Formula, Symmetry, Case, Theory, Remark, Result
Hf27N28, "P-3m1, no. 164", -, ML-r²SCAN, -, shear modulus μ 171 GPa
orthorhombic Pd3Te2(010) deposited on chalcopyrite-type ZnSnSb2(100), -, -, ML-r²SCAN+rVV10 with HSE06 band edges, this method failed a lab check, n-type Schottky barrier height 0.35 eV
monolayer PtSe2 on HfSiS, -, -, ML-r²SCAN+rVV10, -, work per unit area to rigidly separate the interface 0.30 J m⁻²
PrAlO3, "Pnma, no. 62", Pr_i, ML-HSE, further charges may be stable; 4f levels left out, charge-state transition level (+/0) referenced to the VBM 4.82 eV
tetragonal AcOCl(001)/monoclinic As2Se3(010) junction, -, -, ML-r²SCAN+rVV10, this method failed a lab check, interface separation energy 0.28 J m⁻²
La20Mn2Cu3P20O5, "P2/m, no. 10", -, ML-r²SCAN, -, heat of formation -1.88 eV/atom
CaSm6At18W6S6O3, "Cm, no. 8", -, ML-r²SCAN, -, shear modulus μ 9.9 GPa
P-3m1 CaZn2P2(0001) on P42/mnm ZnF2(100), -, -, ML-r²SCAN+rVV10 with HSE06 band edges, -, valence band lineup (CaZn2P2 measured from ZnF2) 5.14 eV
ScTaRh2Sb2, "Pmn21, no. 31", -, ML-r²SCAN, -, average electron effective mass 0.85 m_e
Mg6SnO8, "Fm-3m, no. 225", "Mg_Sn + Sn_Mg antisite pair, charge: 0", ML-r²SCAN, -, site-exchange energy for two neighboring atoms 1.15 eV
interface between Cd(0001) and orthorhombic perovskite-type CaSnO3(001), -, -, ML-r²SCAN+rVV10, this method failed a lab check, work of interfacial separation per unit area 0.78 J m⁻²
interface between Cr(110) and Sr-terminated orthorhombic perovskite-type SrHfO3(010), -, -, ML-r²SCAN+rVV10, this method failed a lab check, work of interfacial separation per unit area 1.19 J m⁻²
TiNb4Sn, I4/mmm, -, ML-r²SCAN, -, orientation-averaged linear expansion coefficient α(300 K) 7.8 ppm/°C
Mg4ZnIn3Pd8, "I4/mmm, no. 139", -, ML-r²SCAN, -, predicted band gap E_g 0.00 eV
La4ScCo2O11, C2, -, ML-r²SCAN+U, -, heat of formation -3.02 eV/atom
a-Sn0.4Ga0.27Al0.18Zn0.15O1.625, -, -, ML-r²SCAN+rVV10, a learned potential made the glass, ΔE_form -2.04 eV/atom
Ti2SnGeSe6SO, C2/m, at 300 K, ML-r²SCAN+rVV10, -, lattice thermal conductivity without isotope scattering 4.6 W m-1 K-1
Na13Fe3Sb2O19, "C2/m, no. 12", -, ML-r²SCAN+rVV10, -, predicted band gap E_g 0.62 eV
"a-ZrMgSiOxNy (Zr:Mg:Si = 44:30:26, O:N = 75:25)", -, -, ML-r²SCAN+rVV10, a learned potential made the glass, Young modulus 131 GPa
"Al0.5Ga0.5As0.625P0.375/In0.1875Al0.8125As0.875P0.125, pseudomorphic on GaAs(001)", -, -, ML-HSE06 + SOC, this method failed a lab check, valence band lineup (Al0.5Ga0.5As0.625P0.375 measured from In0.1875Al0.8125As0.875P0.125) 0.05 eV
Co13Pd16, "I-43m, no. 217", -, "ML-r²SCAN, quasi-harmonic to first order", -, mean linear thermal expansion coefficient at 300 K from r2SCAN 13.3 ppm/°C
K2B4O5(OH)4·H2O(010) surface, "P-1, no. 2", -, ML-r²SCAN, -, VBM depth below vacuum 6.06 eV
monoclinic La2Si2O7(001)/cubic InSb(110) heterojunction, -, -, ML-r²SCAN+rVV10 with HSE06 band edges, -, valence band lineup (La2Si2O7 measured from InSb) -3.59 eV
Ti9TeSe17(10-10) surface, "P3m1, no. 156", -, ML-r²SCAN+rVV10, -, specific surface energy 0.54 J m⁻²
monolayer GaSe on As(01-12), -, -, ML-r²SCAN+rVV10, -, work per unit area to rigidly separate the interface 0.30 J m⁻²
HgZn3S4, "I-42m, no. 121", -, ML-r²SCAN+rVV10, -, "isotopically pure average lattice thermal conductivity at 300 K (r2SCAN, BTE) 4.3 W m-1 K-1"
Mg3Cu2Al, Fd-3m, (111) surface, ML-RPBE, -, RPBE adsorption energy of OH -1.61 eV
NbSi2/AlN(000-1) contact, -, -, ML-r²SCAN, -, specific interface energy γ_i 2.70 J m⁻²
K2GdB3O7, "C2/m, no. 12", -, ML-HSE, -, electronic dielectric constant 2.58
CoHf gate on HfSiO4, -, -, ML-r²SCAN, a learned potential made the glass; this method failed a lab check, effective work function of the metal on the dielectric 3.98 eV
crystalline RuW gate on ZrO2, -, -, ML-r²SCAN, a learned potential made the glass, unrelaxed W_ad 2.91 J m⁻²
Cr4Al8Si3, P-1, (01-1) surface, ML-r²SCAN, -, workfunction 4.28 eV